Values estimated by a neural network for possibly hypothetical materials.

formula & symmetry & case & theory & formation enthalpy [eV] \\
\hline
monoclinic germanium disulfide & P2$_{1}$/c & neutral sulfur vacancy, S-rich & ML-r2SCAN+rVV10 & 1.26 \\
tetragonal mercury gallium telluride & I$\bar{4}$2m & neutral tellurium vacancy, Te-rich & ML-r2SCAN+rVV10 & 1.64 \\
GeTe2 & I-42d & neutral Te vacancy, Te-rich & ML-r2SCAN+rVV10 & 0.97 \\
cubic ThPtPd & F$\bar{4}$3m & neutral platinum vacancy, Pt-rich & ML-r²SCAN & 2.45 \\
Zr2Ni2Ge3 & P63/m & neutral Ni vacancy, Ni-rich & ML-r²SCAN & 1.02 \\
cubic TiCo & Pm$\bar{3}$m & neutral cobalt vacancy, Co-rich & ML-r²SCAN & 1.86 \\
monoclinic Li$_{2}$PdCr$_{2}$S$_{6}$ & C2/m & neutral sulfur vacancy, S-rich & ML-r²SCAN & 1.58 \\
monoclinic CdSiS$_{3}$ & Pc & neutral sulfur vacancy, S-rich & ML-r²SCAN & 2.32 \\
orthorhombic ScCdAsSe & Pmmn & neutral selenium vacancy, Se-rich & ML-r2SCAN+rVV10 & 3.53 \\
hexagonal Sm$_{2}$Co$_{7}$B$_{3}$ & P6/mmm & neutral samarium vacancy, Sm-rich & ML-r²SCAN & 3.23 \\
triclinic Ni$_{24}$Ge$_{7}$S$_{6}$ & P1 & neutral nickel vacancy, Ni-rich & ML-r2SCAN+rVV10 & 0.08 \\
YInPPt3 & P4/mmm & neutral Pt vacancy, Pt-rich & ML-r²SCAN & 0.71 \\
orthorhombic CuHg$_{2}$GaS$_{4}$ & Pmn2$_{1}$ & neutral sulfur vacancy, S-rich & ML-r2SCAN+rVV10 & 1.58 \\
orthorhombic La$_{3}$RhBi & Cmcm & neutral rhodium vacancy, Rh-rich & ML-r²SCAN & 2.11 \\
orthorhombic WGa$_{2}$ & Pnma & neutral tungsten vacancy, W-rich & ML-r²SCAN & 1.05 \\
rhombohedral Zn$_{4}$InCo$_{9}$Ag$_{2}$ & R3m & neutral zinc vacancy, Zn-rich & ML-r²SCAN & 1.09 \\
orthorhombic Pt$_{5}$Ag$_{3}$ & Amm2 & neutral silver vacancy, Ag-rich & ML-r²SCAN & 0.85 \\
LuS2 & P-1 & neutral Lu vacancy, Lu-rich & ML-r²SCAN & 8.25 \\
Na3TaO4 & C2/c & neutral Ta vacancy, Ta-rich & ML-r²SCAN & 15.22 \\
tetragonal TmCoC & P4$_{2}$/mmc & neutral carbon vacancy, C-rich & ML-r²SCAN & 2.06 \\
monoclinic Ca$_{5}$Sn$_{2}$N$_{6}$ & C2/m & neutral nitrogen vacancy, N-rich & ML-r²SCAN & 1.14 \\
ScTi2N3 & P63/mmc & neutral N vacancy, N-rich & ML-r²SCAN & 3.51 \\
orthorhombic BaSm$_{2}$NiO$_{5}$ & Immm & neutral samarium vacancy, Sm-rich & ML-r2SCAN+U & 10.73 \\
rhombohedral Hg$_{4}$RuO$_{6}$ & R$\bar{3}$c & neutral mercury vacancy, Hg-rich & ML-r²SCAN & 1.31 \\
orthorhombic Fr$_{5}$Rb$_{5}$P$_{8}$ & Cmce & neutral rubidium vacancy, Rb-rich & ML-r2SCAN+rVV10 & 1.37 \\
monoclinic MgAlPO & P2 & neutral aluminum vacancy, Al-rich & ML-r²SCAN & 5.36 \\
triclinic Sc$_{6}$Rh$_{5}$Pt & P$\bar{1}$ & neutral platinum vacancy, Pt-rich & ML-r²SCAN & 2.58 \\
orthorhombic Ti$_{5}$Pd$_{9}$P$_{7}$ & Amm2 & neutral palladium vacancy, Pd-rich & ML-DFT-LDA & 0.75 \\
orthorhombic BaMn$_{2}$PN & Cmcm & neutral nitrogen vacancy, N-rich & ML-r²SCAN & 2.77 \\
tetragonal Sr$_{2}$CaZr$_{3}$O$_{9}$ & P4/mmm & neutral oxygen vacancy, O-rich & ML-r2SCAN+rVV10 & 6.64 \\
tetragonal NbPd$_{5}$Zn & P4/mmm & neutral niobium vacancy, Nb-rich & ML-r²SCAN & 2.84 \\
tetragonal Li$_{2}$MgZrO$_{4}$ & I$\bar{4}$m2 & neutral oxygen vacancy, O-rich & ML-r²SCAN & 6.87 \\